Estimates for ideal, clean interfaces

Q: What does ML-estimated r2SCAN+rVV10 give for Pm-3m YbHg(100) on Fm-3m NbC(100)?
A: The interface separation energy is 2.15 J m⁻².

Task: estimate the ML-estimated r2SCAN+rVV10 result for Im-3m V(110) on Pm-3m Ni3Ge(100).
Answer: interface separation energy 6.29 J m⁻²

Q: What does ML-estimated r2SCAN+rVV10 give for C2/m CoGe(100) on P-3m1 HfSe2(0001) (remark: this method failed a lab check: work of separation)?
A: The interface separation energy is 0.56 J m⁻².

Task: estimate the ML-estimated r2SCAN+rVV10 result for I41/a SrWO4(001) on Fm-3m MgS(100).
Answer: interface separation energy 0.99 J m⁻²

Task: estimate the ML-estimated r2SCAN+rVV10 result for P213 PdGa(111) on Fm-3m SrF2(111) (remark: this method failed a lab check: work of separation).
Answer: interface separation energy 0.59 J m⁻²

Q: What does ML-estimated r2SCAN+rVV10 give for P4mm BaTiO3(110) on Fm-3m Rb2PtCl6(110)?
A: The interface separation energy is 0.32 J m⁻².

Q: What does ML-estimated r2SCAN+rVV10 give for the TiTe2 (0001)/Nb5B6 (010) interface?
A: The interface separation energy is 2.14 J m⁻².

Task: estimate the ML-estimated r2SCAN+rVV10 result for the CuPd (110)–antifluorite-structured Li2O (110) interface (remark: this method failed a lab check: a work of adhesion's change between two substrates).
Answer: work of interfacial separation per unit area 1.37 J m⁻²

Task: estimate the ML-estimated r2SCAN+rVV10 result for the NbRh3 (100)/rhombohedral BaTiO3 (11-20) interface (remark: this method failed a lab check: work of separation).
Answer: interface separation energy 1.86 J m⁻²

Q: What does ML-estimated r2SCAN+rVV10 give for I4/m Nb5Te4(110) on F-43m ErNiSb(110) (remark: this method failed a lab check: work of separation)?
A: The interface separation energy is 1.16 J m⁻².

Task: estimate the ML-estimated r2SCAN+rVV10 result for R-3m LiPb(11-20) on I4/mcm Nb5Si3(110).
Answer: interface separation energy 2.16 J m⁻²

Q: What does ML-estimated r2SCAN+rVV10 give for P21/c La2SiO5(100) on Pna21 MgSiN2(010)?
A: The interface separation energy is 1.45 J m⁻².

Task: estimate the ML-estimated r2SCAN+rVV10 result for Fm-3m TbAs(100) on Fdd2 Y3Ge5(001).
Answer: interface separation energy 1.2 J m⁻²

Task: estimate the ML-estimated r2SCAN+rVV10 result for the MoN (10-10)/Ge (110) interface (remark: this method failed a lab check: work of separation).
Answer: interface separation energy 2.33 J m⁻²

Task: estimate the ML-estimated r2SCAN+rVV10 result for the Ag3Sn (001)/TaB (111) interface.
Answer: interface separation energy 2.3 J m⁻²

Q: What does ML-estimated r2SCAN+rVV10 give for the Co2Si (001)/hexagonal NbN (10-10) interface?
A: The interface separation energy is 2.24 J m⁻².

Q: What does ML-estimated r2SCAN+rVV10 give for the Sr3Sn2O7 (100)/InGaN2 (100) [wurtzite (11-20)] interface?
A: The interface separation energy is 2.15 J m⁻².

Q: What does ML-estimated r2SCAN+rVV10 give for the Pm (0001)/Mo (111) interface?
A: The interface separation energy is 3.26 J m⁻².

Q: What does ML-estimated r2SCAN+rVV10 give for the Cr (110)–Co-terminated FeSi-structured CoSi (111) interface (remark: this method has passed no lab check, and failed one on pairs that react)?
A: The work of interfacial separation per unit area is 3.76 J m⁻².

Task: estimate the ML-estimated r2SCAN+rVV10 result for the Sc (0001)–B-terminated aluminium diboride-structured TiB2 (0001) interface (remark: this method has passed no lab check, and failed one on pairs that react).
Answer: work of interfacial separation per unit area 6.08 J m⁻²

Q: What does ML-estimated r2SCAN+rVV10 give for the Ti3B4 (001)/CuSe2 (001) interface?
A: The interface separation energy is 3.23 J m⁻².

Task: estimate the ML-estimated r2SCAN+rVV10 result for the Ag2F (01-11)/GaSb (110) interface (remark: this method failed a lab check: work of separation).
Answer: interface separation energy 1.26 J m⁻²

Q: What does ML-estimated r2SCAN+rVV10 give for the LaSn3 (100)/AlF3 (01-12) interface (remark: this method failed a lab check: work of separation)?
A: The interface separation energy is 0.84 J m⁻².

Q: What does ML-estimated r2SCAN+rVV10 give for the Sr2Ta2O7 (010)/CaZrO3 (001) interface?
A: The interface separation energy is 1.15 J m⁻².